Machine-learning estimates, not calculations

With ML-r2SCAN+rVV10, we obtain for a PtGe2(110)/tetragonal BaTiO3(110) stack (remark: this method failed a lab check: work of separation) an ideal work of separation of 1.1 J m⁻².
With ML-r2SCAN+rVV10, we obtain for a Re(0001)/CaF2(110) stack (remark: this method failed a lab check: work of separation) an ideal work of separation of 0.5 J m⁻².
With ML-r2SCAN+rVV10, we obtain for a Hf(0001)/Mo3Si(110) stack an ideal work of separation of 4.5 J m⁻².
Calculations on a ScNi2(100)/hexagonal Co(10-10) stack with ML-r2SCAN+rVV10 yield an ideal work of separation of 3.9 J m⁻².
With ML-r2SCAN+rVV10, we obtain for Pt(001) on a Ti-terminated Mn5Si3-type Ti5Si3(10−11) substrate (remark: this method has passed no lab check, and failed one on pairs that react) an ideal work of separation of 5.7 J m⁻².
With ML-r2SCAN+rVV10, we obtain for Pnma TiSi(210) on Fd-3m YNi2(100) an ideal work of separation of 3.2 J m⁻².
Calculations on an InAs(100)/AgAlSe2(101) stack with ML-r2SCAN+rVV10 yield an ideal work of separation of 0.9 J m⁻².
Calculations on P-31c Ti3O(10-10) on Pm-3m Ni3Si(110) with ML-r2SCAN+rVV10 yield an ideal work of separation of 4.7 J m⁻².
Calculations on a rhombohedral CuAlO2(11-20)/hexagonal MoS2(0001) stack with ML-r2SCAN+rVV10 yield an ideal work of separation of 0.5 J m⁻².
Calculations on Li(110) on Ti-ended Ti2GaC(0001) (211 MAX structure) with ML-r2SCAN+rVV10 (remark: this method has passed no lab check, and failed one on pairs that react) yield an ideal work of separation of 2.1 J m⁻².
Calculations on Im-3m Mo(111) on R-3c InF3(0001) with ML-r2SCAN+rVV10 (remark: this method failed a lab check: work of separation) yield an ideal work of separation of 1.6 J m⁻².
With ML-r2SCAN+rVV10, we obtain for a SrMg(100)/Cu(111) stack an ideal work of separation of 2.1 J m⁻².
With ML-r2SCAN+rVV10, we obtain for K(110) on Al-ended AlB2(0001) (aluminium diboride structure) (remark: this method has passed no lab check, and failed one on pairs that react) an ideal work of separation of 0.8 J m⁻².
With ML-r2SCAN+rVV10, we obtain for a RuO2(100)/Ba2PCl(01-12) stack (remark: this method failed a lab check: work of separation) an ideal work of separation of 1 J m⁻².
Calculations on P42/mnm RuO2(110) on I-42m V3S(110) with ML-r2SCAN+rVV10 yield an ideal work of separation of 4.2 J m⁻².
Calculations on a TiW(110) [bcc (110)]/Ta(110) stack with ML-r2SCAN+rVV10 yield an ideal work of separation of 5.8 J m⁻².